{"compound": "Ca(111) bonded to Sr-terminated SrHfO3(101) (orthorhombic perovskite type)", "method": "ML-r2SCAN+rVV10", "remark": "this method failed a lab check", "work of separation W_sep [J m⁻²]": 0.98}
{"compound": "Cu(111) bonded to Li2CO3(001) (zabuyelite type)", "method": "ML-r2SCAN+rVV10", "remark": "this method failed a lab check", "work of separation W_sep [J m⁻²]": 0.41}
{"compound": "Fe(110) bonded to Ta2C(01−11) (anti-CdI2 type)", "method": "ML-r2SCAN+rVV10", "remark": "this method failed a lab check", "work of separation W_sep [J m⁻²]": 4.21}
{"compound": "Ta(110) bonded to ZnO(11−20) (wurtzite type)", "method": "ML-r2SCAN+rVV10", "remark": "this method failed a lab check", "work of separation W_sep [J m⁻²]": 2.84}